Estimates for ideal, clean interfaces

ML-estimated r2SCAN+rVV10 run on YZn (100) [Pm-3m] deposited on Ni3N (11-21) [P6322] finished: work of separation = 3.9 J/m2
ML-estimated r2SCAN+rVV10 run on LaNi2 (110) [Fd-3m] deposited on ScNbO4 (110) [P2/c] (remark: this method failed a lab check: work of separation) finished: work of separation = 1.9 J/m2
ML-estimated r2SCAN+rVV10 run on BaBiO3 (010) [C2/m] deposited on BaZrO3 (110) [Pm-3m] finished: work of separation = 2.4 J/m2
ML-estimated r2SCAN+rVV10 run on PbTiO3 (110) [Pm-3m] deposited on KInTe2 (211) [I4/mcm] finished: work of separation = 0.6 J/m2
ML-estimated r2SCAN+rVV10 run on Sr2TiO4 (001) [I4/mmm] deposited on ZnAl2Se4 (100) [I-4] finished: work of separation = 0.3 J/m2
ML-estimated r2SCAN+rVV10 run on MoC (11-20) [P-6m2] deposited on AlF3 (10-11) [R-3c] (remark: this method failed a lab check: work of separation) finished: work of separation = 0.9 J/m2
ML-estimated r2SCAN+rVV10 run on interface between Zr (0001) and Ni2Si (100) (Co2Si structure) (remark: this method has passed no lab check, and failed one on pairs that react) finished: work of separation = 4.2 J/m2
ML-estimated r2SCAN+rVV10 run on V (111) [Im-3m] deposited on TaP (103) [I41md] finished: work of separation = 4 J/m2
ML-estimated r2SCAN+rVV10 run on Ca (100) [Fm-3m] deposited on LuMg (100) [Pm-3m] finished: work of separation = 1.3 J/m2
ML-estimated r2SCAN+rVV10 run on BaF2 (110) [Fm-3m] deposited on CuAlS2 (110) [I-42d] finished: work of separation = 0.3 J/m2
ML-estimated r2SCAN+rVV10 run on TiC (100) [Fm-3m] deposited on NiSb (10-10) [P63/mmc] finished: work of separation = 1 J/m2
ML-estimated r2SCAN+rVV10 run on TiGa3 (112) [I4/mmm] deposited on YScO3 (110) [Pnma] (remark: this method failed a lab check: work of separation) finished: work of separation = 1.6 J/m2
ML-estimated r2SCAN+rVV10 run on TaN (10-10) [P-6m2] deposited on MoTe2 (0001) [P63/mmc] (remark: this method failed a lab check: work of separation) finished: work of separation = 0.5 J/m2
ML-estimated r2SCAN+rVV10 run on Co (100) [Fm-3m] deposited on NbRuSb (100) [F-43m] (remark: this method failed a lab check: work of separation) finished: work of separation = 2.9 J/m2
ML-estimated r2SCAN+rVV10 run on Cs2TeCl6 (111) [Fm-3m] deposited on CaF2 (111) [Fm-3m] finished: work of separation = 0.3 J/m2
ML-estimated r2SCAN+rVV10 run on Ir2Si (001) [Pnma] deposited on InF3 (01-12) [R-3c] (remark: this method failed a lab check: work of separation) finished: work of separation = 0.9 J/m2
ML-estimated r2SCAN+rVV10 run on WSi2 (110) [I4/mmm] deposited on Ta5B6 (010) [Cmmm] finished: work of separation = 5 J/m2
ML-estimated r2SCAN+rVV10 run on Nb (100) [Im-3m] deposited on C (0001) [P63/mmc] finished: work of separation = 1.4 J/m2
ML-estimated r2SCAN+rVV10 run on interface between Ba (110) and TiSi2 (111) (C54 structure) (remark: this method has passed no lab check, and failed one on pairs that react) finished: work of separation = 1.8 J/m2
ML-estimated r2SCAN+rVV10 run on interface between Ta (110) and YAlO3 (010) (orthorhombic perovskite structure) (remark: this method failed a lab check: a work of adhesion's change between two substrates) finished: work of separation = 2.8 J/m2
ML-estimated r2SCAN+rVV10 run on ScNbO4 (010) [P2/c] deposited on CaMg2N2 (10-11) [P-3m1] finished: work of separation = 1.2 J/m2
ML-estimated r2SCAN+rVV10 run on LaCuO3 (10-14) [R-3c] deposited on TlF (100) [Pbcm] (remark: this method failed a lab check: work of separation) finished: work of separation = 0.5 J/m2
ML-estimated r2SCAN+rVV10 run on P63/mmc V2AlC(0001) on P42/mnm FeGa3(111) (remark: this method failed a lab check: work of separation) finished: work of separation = 3.9 J/m2
ML-estimated r2SCAN+rVV10 run on interface between Li (110) and KMgF3 (110) (cubic perovskite structure) (remark: this method failed a lab check: a work of adhesion's change between two substrates) finished: work of separation = 0.7 J/m2